Approximate values: calculated results with some random noise added.

Property: vacancy formation energy; system: vacancy-assisted diffusion of substitutional Nb on W sites in bcc tungsten; approximate DFT-r2SCAN value: 3.45 eV.
The approximate DFT-r2SCAN functional places the vacancy formation energy for Pt migration by the vacancy mechanism in Cu (Fm-3m, fcc, on Cu's site, paired with a vacancy of Cu) at about 1.21 eV.
The approximate DFT-r2SCAN functional places the vacancy formation energy for Au migration by the vacancy mechanism in Ni (Fm-3m, fcc, on Ni's site, paired with a vacancy of Ni) at 1.41 eV.
System: Au migration by the vacancy mechanism in Nb (Im-3m, bcc, on Nb's site, paired with a vacancy of Nb); functional: approximate DFT-r2SCAN; vacancy formation energy: about 3.31 eV.
For vacancy-assisted diffusion of substitutional Mo on Ti sites in hcp titanium, the approximate DFT-r2SCAN vacancy formation energy is 2.8 eV.
This section concerns vacancy-assisted diffusion of substitutional Mn on Pt sites in fcc platinum (remark: In r2SCAN the guest polarises the host, so that the supercell has 16 Bohr magnetons at the lowest form, and 8 at the saddle), whose vacancy formation energy in approximate DFT-r2SCAN is 0.49 eV.
For the vacancy formation energy of Zn migration by the vacancy mechanism in Pt (Fm-3m, fcc, on Pt's site, paired with a vacancy of Pt), approximate DFT-r2SCAN yields about 0.53 eV.
For a system consisting of vacancy-assisted diffusion of substitutional Pd on Pt sites in fcc platinum, the approximate DFT-r2SCAN vacancy formation energy is 0.35 eV.
For vacancy-assisted diffusion of substitutional W on Al sites in fcc aluminum, approximate DFT-r2SCAN gives the vacancy formation energy as 1.24 eV.
For the vacancy formation energy of vacancy-assisted diffusion of substitutional In on Pt sites in fcc platinum, approximate DFT-r2SCAN yields 0.28 eV.
For Ti migration by the vacancy mechanism in W (Im-3m, bcc, on W's site, paired with a vacancy of W), we find the approximate DFT-r2SCAN vacancy formation energy to be about 3.51 eV.
For vacancy-assisted diffusion of substitutional Co on Au sites in fcc gold, the approximate DFT-r2SCAN vacancy formation energy is about 0.12 eV.
Next is Co migration by the vacancy mechanism in Ru (P63/mmc, hcp, on Ru's site, paired with a vacancy of Ru), where approximate DFT-r2SCAN puts the vacancy formation energy at 2.5 eV.
